Machine-learning estimates for possibly hypothetical materials

Crystal  Functional  Remark  Result
Ba₀.₅Pb₀.₅Hf₀.₇₅Sn₀.₂₅O₃/BaZr₀.₇₅Ti₀.₂₅O₃ heterojunction on Ba₀.₅Sr₀.₅TiO₃(001)  an ML model of a dielectric-dependent hybrid + spin-orbit coupling  this method failed a lab check  valence band offset of Ba₀.₅Pb₀.₅Hf₀.₇₅Sn₀.₂₅O₃ with respect to BaZr₀.₇₅Ti₀.₂₅O₃ 0.66 eV
β-Al₀.₇₅Ga₁.₂₅O₃/β-Al₁.₂₅In₀.₂₅Ga₀.₅O₃ heterojunction on β-Al₀.₅In₀.₂₅Ga₁.₂₅O₃(010)  an ML model of a dielectric-dependent hybrid + spin-orbit coupling  this method failed a lab check  valence band offset of β-Al₀.₇₅Ga₁.₂₅O₃ with respect to β-Al₁.₂₅In₀.₂₅Ga₀.₅O₃ 0.17 eV
LaAl₀.₇₅Sc₀.₂₅O₃/SrSnO₃ heterojunction on Sr₀.₅Ca₀.₅TiO₃(001)  an ML model of a dielectric-dependent hybrid + spin-orbit coupling  this method failed a lab check  valence band offset of LaAl₀.₇₅Sc₀.₂₅O₃ with respect to SrSnO₃ 0.74 eV
KNb0.25Sb0.75O3/YGa0.25Lu0.75O3 on BaHf0.25Ge0.75O3(001)  an ML model of a dielectric-dependent hybrid + spin-orbit coupling  this method failed a lab check  valence band offset of KNb₀.₂₅Sb₀.₇₅O₃ with respect to YGa₀.₂₅Lu₀.₇₅O₃ -0.95 eV
YInO₃/Ba₀.₅Sr₀.₅Zr₀.₂₅Ti₀.₇₅O₃ heterojunction on LaScO₃(001)  an ML model of a dielectric-dependent hybrid + spin-orbit coupling  this method failed a lab check  valence band offset of YInO₃ with respect to Ba₀.₅Sr₀.₅Zr₀.₂₅Ti₀.₇₅O₃ -0.04 eV
β-Al0.75In0.25GaO3/β-Al0.75In0.5Ga0.75O3 on β-Ga2O3(010)  an ML model of a dielectric-dependent hybrid + spin-orbit coupling  this method failed a lab check  valence band offset of β-Al₀.₇₅In₀.₂₅GaO₃ with respect to β-Al₀.₇₅In₀.₅Ga₀.₇₅O₃ -0.03 eV
Ba₀.₅Sr₀.₅TiO₃/CaZr₀.₂₅Ti₀.₇₅O₃ heterojunction on LaAl₀.₂₅In₀.₇₅O₃(001)  an ML model of a dielectric-dependent hybrid + spin-orbit coupling  this method failed a lab check  valence band offset of Ba₀.₅Sr₀.₅TiO₃ with respect to CaZr₀.₂₅Ti₀.₇₅O₃ 0.41 eV
KTa0.5Sb0.5O3/Sr0.5Pb0.5TiO3 on NaSbO3(001)  an ML model of a dielectric-dependent hybrid + spin-orbit coupling  this method failed a lab check  valence band offset of KTa₀.₅Sb₀.₅O₃ with respect to Sr₀.₅Pb₀.₅TiO₃ -1.88 eV
SrZrO₃/KTa₀.₅Nb₀.₅O₃ heterojunction on PbSnO₃(001)  an ML model of a dielectric-dependent hybrid + spin-orbit coupling  this method failed a lab check  valence band offset of SrZrO₃ with respect to KTa₀.₅Nb₀.₅O₃ -0.60 eV
β-Al0.5In0.25Ga1.25O3/β-Al0.5Ga1.5O3 on β-Al1.25Ga0.75O3(010)  an ML model of a dielectric-dependent hybrid + spin-orbit coupling  this method failed a lab check  valence band offset of β-Al₀.₅In₀.₂₅Ga₁.₂₅O₃ with respect to β-Al₀.₅Ga₁.₅O₃ 0.09 eV
SrSn₀.₇₅Ti₀.₂₅O₃/KTa₀.₅Nb₀.₅O₃ heterojunction on KTa₀.₅Nb₀.₅O₃(001)  an ML model of a dielectric-dependent hybrid + spin-orbit coupling  this method failed a lab check  valence band offset of SrSn₀.₇₅Ti₀.₂₅O₃ with respect to KTa₀.₅Nb₀.₅O₃ -0.33 eV
KNbO₃/YLuO₃ heterojunction on BiAl₀.₇₅Lu₀.₂₅O₃(001)  an ML model of a dielectric-dependent hybrid + spin-orbit coupling  this method failed a lab check  valence band offset of KNbO₃ with respect to YLuO₃ -0.54 eV
BaHf₀.₇₅Ti₀.₂₅O₃/Sr₀.₅Pb₀.₅Zr₀.₂₅Sn₀.₇₅O₃ heterojunction on SrTiO₃(001)  an ML model of a dielectric-dependent hybrid + spin-orbit coupling  this method failed a lab check  valence band offset of BaHf₀.₇₅Ti₀.₂₅O₃ with respect to Sr₀.₅Pb₀.₅Zr₀.₂₅Sn₀.₇₅O₃ -0.80 eV
NaSbO₃/La₀.₅Y₀.₅Al₀.₂₅Sc₀.₇₅O₃ heterojunction on SrTiO₃(001)  an ML model of a dielectric-dependent hybrid + spin-orbit coupling  this method failed a lab check  valence band offset of NaSbO₃ with respect to La₀.₅Y₀.₅Al₀.₂₅Sc₀.₇₅O₃ -0.88 eV
K₀.₅Na₀.₅TaO₃/CaHfO₃ heterojunction on NaSbO₃(001)  an ML model of a dielectric-dependent hybrid + spin-orbit coupling  this method failed a lab check  valence band offset of K₀.₅Na₀.₅TaO₃ with respect to CaHfO₃ 0.00 eV
β-In₀.₂₅Ga₁.₇₅O₃/β-Al₁.₂₅Ga₀.₇₅O₃ heterojunction on β-Al₁.₅In₀.₂₅Ga₀.₂₅O₃(010)  an ML model of a dielectric-dependent hybrid + spin-orbit coupling  this method failed a lab check  valence band offset of β-In₀.₂₅Ga₁.₇₅O₃ with respect to β-Al₁.₂₅Ga₀.₇₅O₃ 0.08 eV
KTaO3/La0.5Y0.5ScO3 on BaSnO3(001)  an ML model of a dielectric-dependent hybrid + spin-orbit coupling  this method failed a lab check  valence band offset of KTaO₃ with respect to La₀.₅Y₀.₅ScO₃ 0.15 eV
Ba₀.₅Pb₀.₅ZrO₃/PbSnO₃ heterojunction on SrTiO₃(001)  an ML model of a dielectric-dependent hybrid + spin-orbit coupling  this method failed a lab check  valence band offset of Ba₀.₅Pb₀.₅ZrO₃ with respect to PbSnO₃ 0.26 eV
β-Al₀.₇₅Ga₁.₂₅O₃/β-Al₁.₂₅Ga₀.₇₅O₃ heterojunction on β-Ga₂O₃(2̄01)  an ML model of a dielectric-dependent hybrid + spin-orbit coupling  this method failed a lab check  valence band offset of β-Al₀.₇₅Ga₁.₂₅O₃ with respect to β-Al₁.₂₅Ga₀.₇₅O₃ 0.16 eV
NaTaO₃/LaAl₀.₂₅Lu₀.₇₅O₃ heterojunction on KTaO₃(001)  an ML model of a dielectric-dependent hybrid + spin-orbit coupling  this method failed a lab check  valence band offset of NaTaO₃ with respect to LaAl₀.₂₅Lu₀.₇₅O₃ -0.55 eV
β-Al₀.₅In₀.₂₅Ga₁.₂₅O₃/β-AlIn₀.₅Ga₀.₅O₃ heterojunction on β-Al₀.₂₅In₀.₂₅Ga₁.₅O₃(001)  an ML model of a dielectric-dependent hybrid + spin-orbit coupling  this method failed a lab check  valence band offset of β-Al₀.₅In₀.₂₅Ga₁.₂₅O₃ with respect to β-AlIn₀.₅Ga₀.₅O₃ 0.08 eV
CaZrO₃/KTaO₃ heterojunction on PbZr₀.₅Hf₀.₅O₃(001)  an ML model of a dielectric-dependent hybrid + spin-orbit coupling  this method failed a lab check  valence band offset of CaZrO₃ with respect to KTaO₃ -0.47 eV
YScO₃/NaSbO₃ heterojunction on KTaO₃(001)  an ML model of a dielectric-dependent hybrid + spin-orbit coupling  this method failed a lab check  valence band offset of YScO₃ with respect to NaSbO₃ 0.60 eV
YAl₀.₂₅Lu₀.₇₅O₃/Ba₀.₅Sr₀.₅Hf₀.₇₅Ti₀.₂₅O₃ heterojunction on SrTiO₃(001)  an ML model of a dielectric-dependent hybrid + spin-orbit coupling  this method failed a lab check  valence band offset of YAl₀.₂₅Lu₀.₇₅O₃ with respect to Ba₀.₅Sr₀.₅Hf₀.₇₅Ti₀.₂₅O₃ 0.75 eV